Estimates from a network trained on simulations for known or invented materials:

## orthorhombic NaPrCd2O4 in #65
ML-HSE06 results
remark: 4f levels left out
predicted VBM–CBM gap: 2.08 eV

## Si0.58Ti0.3Y0.12O1.94 glass
ML-r²SCAN+rVV10 results
remark: a learned potential made the glass
Young's modulus E: 75 GPa

## monoclinic MgSi5 in #8, (40-3) surface
ML-r2SCAN results
r2SCAN-calculated fluorine adsorption energy ΔE_F: -2.13 eV

## AlScHfOxNy glass (Al:Sc:Hf = 60:30:10, O:N = 54:46)
ML-r²SCAN+rVV10 results
remark: a learned potential made the glass
Young's modulus E: 166 GPa

## rhombohedral MgAs2Se4 in #166
ML-r2SCAN results
bulk modulus: 31.1 GPa

## cubic YAlIrO6 in #227, antisite yttrium on the iridium sublattice
ML-r²SCAN with HSE06 band edges results
remark: further charges may be stable
(0/-) level relative to the valence band maximum: 0.40 eV

## Co alloyed with Cd (T = 450 K)
ML-r2SCAN results
grain boundary segregation free energy: -0.68 eV

## triclinic Pb2BiI7 in #2
ML-r²SCAN+rVV10, quasi-harmonic to first order results
mean linear thermal expansion coefficient at 300 K from r2SCAN: 25.5 ppm/°C

## monoclinic Sr3AlN3 in #14, (100) surface
ML-r²SCAN+rVV10 results
ionization potential (IP): 1.81 eV

## tetragonal Mo5Si3 (101)/tetragonal MoSi2 (110) junction
ML-r²SCAN+rVV10 results
remark: this method failed a lab check
ideal work of separation (W_sep): 4.39 J m⁻²

## Y(OH)Se in P21/m
ML-r2SCAN results
static ε_r: 12.2

## orthorhombic Ag(SbH6)H in #62, (011) surface
ML-r²SCAN+rVV10 results
ionization potential (IP): 6.15 eV

## cubic CoSi2 (111)/α-B6O (01-12) stack
ML-r²SCAN+rVV10 with HSE06 band edges results
remark: this method failed a lab check
electron barrier height: 1.22 eV

## monoclinic YIn2O3F3 in #14, (131) surface
ML-r²SCAN+rVV10 results
ionization potential (IP): 6.82 eV

## cubic SrO (100)/orthorhombic PtSi (100) junction
ML-r²SCAN+rVV10 results
remark: this method failed a lab check
ideal work of separation (W_sep): 1.73 J m⁻²

## hexagonal ZnBi2SeO3 in #190
ML-r2SCAN results
ε_elec from r2SCAN: 8.01

## triclinic Ga4Ag2Sn in #2
ML-HSE06 results
predicted VBM–CBM gap: 0.00 eV

## RhPb2/SiGe (110)
ML-r2SCAN results
interfacial energy: 0.28 J m⁻²

## cubic NaLiO in #225, sodium vacancy (V_{Na}) diffusion, ion charge: 1, path: the easiest
ML-r²SCAN on a learned potential's paths results
migration energy: 0.32 eV

## Sr5Ca3Si2Ge4C2 in P2
ML-r2SCAN results
static ε_r: 21.7

## Ag3Ca gate on amorphous Al2O3
ML-r2SCAN results
remark: a learned potential made the glass
unrelaxed work of separation: 1.69 J m⁻²

## tetragonal SrBe3GeN4 in #88, strontium-site europium
ML-r²SCAN with HSE06 band edges results
remark: further charges may be stable
(+/0) level relative to the valence band maximum: 1.46 eV

## trigonal Hf2ZrC3 in #164
ML-PBEsol results
intrinsic resistivity at 300 K: 12.9 μΩ·cm

## Cu/CdS (10-10)
ML-r2SCAN results
interfacial energy: 0.98 J m⁻²